These calculated values have been blurred a little, so none is exact.

For the activation energy of diffusion of vacancy-assisted diffusion of substitutional Ga on Ni sites in Ni (Fm-3m, fcc), approximate DFT (r2SCAN) yields 3.26 eV.
The activation energy of diffusion for vacancy-assisted diffusion of substitutional Ti on Au sites in Au (Fm-3m, fcc), according to approximate DFT (r2SCAN), is about 1.27 eV.
In the case of Ni migration by the vacancy mechanism in Ti (P63/mmc, hcp, on Ti's site, paired with a vacancy of Ti), the activation energy of diffusion from approximate DFT (r2SCAN) is about 3.13 eV.
For Nb migration by the vacancy mechanism in Ta (Im-3m, bcc, on Ta's site, paired with a vacancy of Ta), the activation energy of diffusion at the approximate DFT (r2SCAN) level of theory is 3.42 eV.
Note that the approximate DFT (r2SCAN) activation energy of diffusion for vacancy-assisted diffusion of substitutional Co on Ir sites in Ir (Fm-3m, fcc) is about 3.7 eV.
If you need the activation energy of diffusion for Mg migration by the vacancy mechanism in Al (Fm-3m, fcc, on Al's site, paired with a vacancy of Al), approximate DFT (r2SCAN) gives 1.27 eV.
The predicted activation energy of diffusion for vacancy-assisted diffusion of substitutional Ni on Pt sites in Pt (Fm-3m, fcc), using approximate DFT (r2SCAN), is about 1.8 eV.
For vacancy-assisted diffusion of substitutional Ag on Rh sites in Rh (Fm-3m, fcc), the activation energy of diffusion expected from approximate DFT (r2SCAN) is 3.6 eV.
Note that the approximate DFT (r2SCAN) activation energy of diffusion for vacancy-assisted diffusion of substitutional Ag on Al sites in Al (Fm-3m, fcc) is about 1.21 eV.
Entry for vacancy-assisted diffusion of substitutional Cu on Al sites in Al (Fm-3m, fcc): approximate DFT (r2SCAN) activation energy of diffusion = about 1.7 eV.
Within approximate DFT (r2SCAN), the activation energy of diffusion for vacancy-assisted diffusion of substitutional Co on Ir sites in Ir (Fm-3m, fcc) comes to 3.50 eV.
